Values estimated by a neural network for possibly hypothetical materials (not first-principles results).

With ML-r2SCAN, we obtain for Al–Ta–Y metallic glass (81 at.% Al, 12 at.% Ta and 7 at.% Y) (remark: a learned potential made the glass) a formation energy relative to the pure elements of -0.06 eV atom⁻¹.